Neural-network predictions for known or invented materials (not first-principles results):

When BiY2O4F in P3_2 is calculated with ML-HSE06, the estimated bandgap is 4.33 eV. When Cs2Li2US4 in C2/m is calculated with ML-HSE06, the estimated bandgap is 2.59 eV. When Pr3Ta2N6 in I4/mmm is calculated with ML-HSE06 (remark: 4f levels left out), the estimated bandgap is 0.00 eV. We ran ML-HSE06 on Be2SbN3 in Imm2 and found that its estimated bandgap is 2.83 eV. We ran ML-HSE06 on CoNb2O6 in P4_2/mnm and found that its estimated bandgap is 3.18 eV. We ran ML-HSE06 on GeBi3Sb4S2 in P2_1 and found that its estimated bandgap is 0.00 eV. When C7H15F6Na2O2P in P2_1 is calculated with ML-HSE06, the estimated bandgap is 6.80 eV. When CdAlBr4 in P-1 is calculated with ML-HSE06, the estimated bandgap is 3.51 eV.